Machine-learning estimates, not calculations

hexagonal Zn (0001)/trigonal CaZn2As2 (10-11) by ML-predicted r2SCAN+rVV10 (remark: this method failed a lab check: work of separation) -> work of separation 0.71 J/m²
MAX-phase Ti2AlN (0001)/tetragonal FeNi (100) by ML-predicted r2SCAN+rVV10 -> work of separation 5.15 J/m²
Pm-3m LaPd3(111) on C2/m Ga4GeO8(20-1) by ML-predicted r2SCAN+rVV10 (remark: this method failed a lab check: work of separation) -> work of separation 1 J/m²
cubic ZrRh3 (111)/hexagonal MoTe2 (0001) by ML-predicted r2SCAN+rVV10 (remark: this method failed a lab check: work of separation) -> work of separation 1.66 J/m²
rhombohedral Sr2NBr (10-14)/half-Heusler LiAlSi (110) by ML-predicted r2SCAN+rVV10 -> work of separation 0.89 J/m²
orthorhombic FeP2 (101)/spinel ZnCr2O4 (100) by ML-predicted r2SCAN+rVV10 -> work of separation 2.13 J/m²
rhombohedral AgScO2 (01-12)/cubic SnF3 (100) by ML-predicted r2SCAN+rVV10 -> work of separation 0.93 J/m²
L12 NbIr3 (110)/tetragonal BaMoO4 (001) by ML-predicted r2SCAN+rVV10 (remark: this method failed a lab check: work of separation) -> work of separation 1.32 J/m²
orthorhombic YGe3 (010)/cubic CoGa (110) by ML-predicted r2SCAN+rVV10 -> work of separation 2.84 J/m²
cubic Ca (110)/hexagonal WC (10-10) by ML-predicted r2SCAN+rVV10 -> work of separation 2.79 J/m²
cubic ThN (100)/NaTl-type LiGa (111) by ML-predicted r2SCAN+rVV10 -> work of separation 1.6 J/m²
Fm-3m TiC(100) on F-43m CuI(100) by ML-predicted r2SCAN+rVV10 (remark: this method failed a lab check: work of separation) -> work of separation 0.84 J/m²